Surrogate-model predictions

* Cm AlGa3N4(010) [wurtzite (11-20)] on P2/c GdTaO4(001): surrogate r2SCAN+rVV10 W_sep 2.51 J/m2
* Fm-3m SnF3(100) on Imma Zn2SnO4(001) [spinel (100)]: surrogate r2SCAN+rVV10 W_sep 0.99 J/m2
* film of body-centered cubic Na (110) on hexagonal NbSi2 (0001): surrogate r2SCAN+rVV10 W_sep 1.15 J/m2
* I41/a SrWO4(001) on Cmc21 Bi2GeO5(100): surrogate r2SCAN+rVV10 W_sep 1.08 J/m2
* film of cubic ScB12 (111) on cubic Laves phase NdMg2 (111): surrogate r2SCAN+rVV10 W_sep 3.86 J/m2
* film of cubic Laves phase ZrW2 (110) on cubic V3Ge (110): surrogate r2SCAN+rVV10 W_sep 5.88 J/m2
* film of orthorhombic AlGaN2 (100) [wurtzite (11-20)] on cubic Cu3VS4 (110): surrogate r2SCAN+rVV10 W_sep 1.05 J/m2
* film of cubic FeCo (110) on rhombohedral LiPb (10-11): surrogate r2SCAN+rVV10 W_sep 2.09 J/m2
* film of tetragonal TiAl3 (001) on cubic V3Sb (100): surrogate r2SCAN+rVV10 W_sep 3.31 J/m2
* Im-3m Ta(110) on Fm-3m Yb(100): surrogate r2SCAN+rVV10 W_sep 2.35 J/m2
* I4/m Nb4N5(001) on P4/nmm AcOCl(001): surrogate r2SCAN+rVV10 (remark: this method failed a lab check: work of separation) W_sep 0.45 J/m2
* film of Fe2P-type Pd2Si (11-21) on tetragonal Mo5Si3 (110): surrogate r2SCAN+rVV10 W_sep 3.65 J/m2
* film of cubic antiperovskite K3AuO (100) on cubic Rb2TeCl6 (100): surrogate r2SCAN+rVV10 W_sep 0.56 J/m2
* film of wolframite-type ZnWO4 (110) on cubic BN (110): surrogate r2SCAN+rVV10 W_sep 0.85 J/m2
* film of orthorhombic Ru5Si3 (110) on cubic Na2S (111): surrogate r2SCAN+rVV10 (remark: this method failed a lab check: work of separation) W_sep 1.05 J/m2
* RuAl (110)–B-terminated ReB2 (0001) (rhenium diboride type) interface: surrogate r2SCAN+rVV10 (remark: this method has passed no lab check, and failed one on pairs that react) W_sep 3.74 J/m2